Estimated by a model fitted to DFT

We ran ML-r2SCAN+rVV10 on β-Mo2N (001)/cubic barium oxide (100) (remark: this method failed a lab check: work of separation) and found that its work of separation per unit area is 1.1 J m⁻².

When cubic LaZn (100)/cubic calcium sulfide (100) is calculated with ML-r2SCAN+rVV10 (remark: this method failed a lab check: work of separation), the work of separation per unit area is 0.9 J m⁻².